At the ML-r²SCAN+rVV10 with HSE06 band edges level, the trigonal aluminum phosphate (0001)/cubic zinc sulfide (111)B heterointerface, coincidence cell 3 shows a valence band offset of AlPO4 with respect to ZnS of -2.0 eV.

At the ML-r²SCAN+rVV10 with HSE06 band edges level, the tetragonal Si3Ge (210) [diamond structure (310)]/germanium diselenide (010) [Ibam] heterointerface shows a valence band offset of Si3Ge with respect to GeSe2 of 1.0 eV.

At the ML-r²SCAN+rVV10 with HSE06 band edges level, the cubic aluminum arsenide (110)/rhombohedral boron subarsenide (01-12) heterointerface shows a valence band offset of AlAs with respect to B6As of 0.7 eV.

At the ML-r²SCAN+rVV10 with HSE06 band edges level, P42/mnm SnO2(100) on Fddd Sc2Se3(001) shows a valence band offset of SnO2 with respect to Sc2Se3 of -3.0 eV.

According to ML-r²SCAN+rVV10 with HSE06 band edges, the monoclinic boron carbide (010)/orthorhombic yttrium orthoferrite (001) heterointerface has a valence band offset of B4C with respect to YFeO3 of 1.6 eV.

According to ML-r²SCAN+rVV10 with HSE06 band edges, the trigonal neodymium oxide (01-11)/cubic silicon (100) heterointerface (remark: 4f levels left out) has a valence band offset of Nd2O3 with respect to Si of -3.1 eV.

At the ML-r²SCAN+rVV10 with HSE06 band edges level, the hexagonal beryllium oxide (10-10)/tetragonal magnesium fluoride (101) heterointerface shows a valence band offset of BeO with respect to MgF2 of 2.3 eV.

At the ML-r²SCAN+rVV10 with HSE06 band edges level, the trigonal InSiTe3 (0001)/tetragonal CuBSe2 (103) heterointerface, coincidence cell 3 shows a valence band offset of InSiTe3 with respect to CuBSe2 of -0.2 eV.

At the ML-r²SCAN+rVV10 with HSE06 band edges level, the orthorhombic lanthanum rhodate (001)/orthorhombic potassium sulfate (100) heterointerface shows a valence band offset of LaRhO3 with respect to K2SO4 of 3.1 eV.

At the ML-r²SCAN+rVV10 with HSE06 band edges level, R3m GeTe(11-20) on C2/c Nb2O5(100) shows a valence band offset of GeTe with respect to Nb2O5 of 3.9 eV.

According to ML-r²SCAN+rVV10 with HSE06 band edges, I41/a ZrGeO4(112) on Pm-3m BaSnO3(100), fit 3 has a valence band offset of ZrGeO4 with respect to BaSnO3 of -0.5 eV.

According to ML-r²SCAN+rVV10 with HSE06 band edges, the monoclinic zinc metasilicate (110)/rhombohedral AgScO2 (0001) heterointerface has a valence band offset of ZnSiO3 with respect to AgScO2 of -3.0 eV.

According to ML-r²SCAN+rVV10 with HSE06 band edges, C2/c Bi2Se3O10(110) on P4/nmm AcOCl(001) has a valence band offset of Bi2Se3O10 with respect to AcOCl of -0.6 eV.

According to ML-r²SCAN+rVV10 with HSE06 band edges, Immm CsS(101) on Imma Zn2SnO4(010) [spinel (110)] has a valence band offset of CsS with respect to Zn2SnO4 of 1.0 eV.

According to ML-r²SCAN+rVV10 with HSE06 band edges, the tetragonal zinc tin antimonide (100)/cubic lead sulfide (100) heterointerface has a valence band offset of ZnSnSb2 with respect to PbS of 0.4 eV.

At the ML-r²SCAN+rVV10 with HSE06 band edges level, the orthorhombic strontium pyrotantalate (010)/orthorhombic silicon disulfide (110) heterointerface shows a valence band offset of Sr2Ta2O7 with respect to SiS2 of -0.4 eV.

At the ML-r²SCAN+rVV10 with HSE06 band edges level, R-3c Ga2O3(01-12) on P2/c InTaO4(110), fit 2 shows a valence band offset of Ga2O3 with respect to InTaO4 of 0.2 eV.

According to ML-r²SCAN+rVV10 with HSE06 band edges, the cubic zinc telluride (110)/tetragonal CuBSe2 (101) heterointerface has a valence band offset of ZnTe with respect to CuBSe2 of -0.1 eV.

According to ML-r²SCAN+rVV10 with HSE06 band edges, the cubic zinc telluride (110)/cubic gallium arsenide (110) heterointerface has a valence band offset of ZnTe with respect to GaAs of -0.3 eV.

According to ML-r²SCAN+rVV10 with HSE06 band edges, the cubic potassium chloride (110)/rhombohedral alumina (01-12) heterointerface, coincidence cell 2 has a valence band offset of KCl with respect to Al2O3 of -0.2 eV.

According to ML-r²SCAN+rVV10 with HSE06 band edges, the tetragonal bismuth oxyselenide (101)/monoclinic strontium pyroborate (001) heterointerface has a valence band offset of Bi2O2Se with respect to Sr2B2O5 of 2.1 eV.

According to ML-r²SCAN+rVV10 with HSE06 band edges, the tetragonal barium orthostannate (001)/tetragonal copper indium sulfide (110) heterointerface has a valence band offset of Ba2SnO4 with respect to CuInS2 of -1.6 eV.

At the ML-r²SCAN+rVV10 with HSE06 band edges level, the tetragonal barium orthostannate (001)/cubic hafnium oxide (110) heterointerface shows a valence band offset of Ba2SnO4 with respect to HfO2 of -0.5 eV.

At the ML-r²SCAN+rVV10 with HSE06 band edges level, the orthorhombic calcium titanate (001)/cubic calcium oxide (100) heterointerface shows a valence band offset of CaTiO3 with respect to CaO of -1.0 eV.

At the ML-r²SCAN+rVV10 with HSE06 band edges level, Fddd Ag2SeO4(001) on P63/mmc GaS(0001) shows a valence band offset of Ag2SeO4 with respect to GaS of -0.5 eV.

At the ML-r²SCAN+rVV10 with HSE06 band edges level, the cubic calcium telluride (100)/tetragonal CsAuCl3 (001) heterointerface shows a valence band offset of CaTe with respect to CsAuCl3 of 1.0 eV.

At the ML-r²SCAN+rVV10 with HSE06 band edges level, the cubic calcium sulfide (100)/tetragonal tin dioxide (101) heterointerface, coincidence cell 2 shows a valence band offset of CaS with respect to SnO2 of 1.7 eV.

At the ML-r²SCAN+rVV10 with HSE06 band edges level, the cubic zirconia (110)/hexagonal indium nitride (10-10) heterointerface shows a valence band offset of ZrO2 with respect to InN of -1.6 eV.

According to ML-r²SCAN+rVV10 with HSE06 band edges, the hexagonal molybdenum disulfide (0001)/BaAgAs (10-10) [P-62m] heterointerface has a valence band offset of MoS2 with respect to BaAgAs of -1.2 eV.

At the ML-r²SCAN+rVV10 with HSE06 band edges level, I4/mcm BaTe2(101) on Cmm2 V2MoO8(010) shows a valence band offset of BaTe2 with respect to V2MoO8 of 1.8 eV.

At the ML-r²SCAN+rVV10 with HSE06 band edges level, the cubic SiC2N4 (100)/monoclinic indium tantalate (110) heterointerface shows a valence band offset of SiC2N4 with respect to InTaO4 of 1.2 eV.

At the ML-r²SCAN+rVV10 with HSE06 band edges level, R-3m RbErS2(0001) on P3121 N(10-10) (remark: 4f levels left out) shows a valence band offset of RbErS2 with respect to N of 5.2 eV.